Mn5O18Se3Zn4 (C2/c, No. 15) by ML-hybrid DFT (HSE06) → predicted minimum direct band gap 2.22 eV
ordered RaZr0.5Ti0.5S3 (R3, No. 146) by ML-DFT (r2SCAN) → predicted minimum direct band gap 0.97 eV
Y2MgZnO6 (P21) by ML-r2SCAN+U → predicted minimum direct band gap 2.59 eV
TcTe2 (P-1, No. 2) by ML-hybrid DFT (HSE06) → predicted minimum direct band gap 1.05 eV
Ca6HfO8 (Fm-3m, No. 225) by ML-GW (G0W0 from r2SCAN) → predicted minimum direct band gap 6.95 eV
F6K2Ru (P4mm, No. 99) by ML-hybrid DFT (HSE06) → predicted minimum direct band gap 2.66 eV
Cl4F2OsRb2 (C2/m, No. 12) by ML-r2SCAN+rVV10 → predicted minimum direct band gap 0.95 eV
AsGaMg2P4 (Pmn2_1, No. 31) by ML-hybrid DFT (HSE06) → predicted minimum direct band gap 2.04 eV
Br4GaHK2 (P-4b2, No. 117) by ML-hybrid DFT (HSE06) → predicted minimum direct band gap 4.64 eV
C16H19OP (Pc, No. 7) by ML-hybrid DFT (HSE06) → predicted minimum direct band gap 4.75 eV
FH20N5Zn12 (P-1, No. 2) by ML-hybrid DFT (HSE06) → predicted minimum direct band gap 3.33 eV
NaEuBeF6 (P3m1) by ML-hybrid DFT (HSE06) → predicted minimum direct band gap 4.56 eV
C2CuMnO6 (P2/c, No. 13) by ML-hybrid DFT (HSE06) → predicted minimum direct band gap 2.90 eV
GdRb2Te4U (P2/m, No. 10) by ML-hybrid DFT (HSE06) → predicted minimum direct band gap 1.15 eV
Ag4F7Fe (F-43m, No. 216) by ML-DFT (r2SCAN) → predicted minimum direct band gap 1.09 eV
B7C32N32PtY8 (Cm, No. 8) by ML-PBE0 → predicted minimum direct band gap 2.35 eV
BaCuO5Sm2 (P4/mbm, No. 127) by ML-DFT (r2SCAN) (remark: 4f levels left out) → predicted minimum direct band gap 1.75 eV
Mg2O9W2Zr2 (P2_1/c, No. 14) by ML-HSEsol → predicted minimum direct band gap 2.53 eV
Br6CsK2La (R3, No. 146) by ML-r2SCAN+rVV10 → predicted minimum direct band gap 4.64 eV
Ba2CaFeHf2F14 (C2/c) by ML-hybrid DFT (HSE06) → predicted minimum direct band gap 3.95 eV
AgGaMgTe3 (I-42d, No. 122) by ML-hybrid DFT (HSE06) → predicted minimum direct band gap 1.65 eV
schuetteite (Hg3O6S) (P3_121, No. 152) by ML-r2SCAN+rVV10 → predicted minimum direct band gap 1.26 eV
Ce3HfK3Mo3O20 (I4/mmm, No. 139) by ML-DFT (r2SCAN) → predicted minimum direct band gap 1.43 eV
CsInSb3Si (Pnma, No. 62) by ML-hybrid DFT (HSE06) → predicted minimum direct band gap 0.97 eV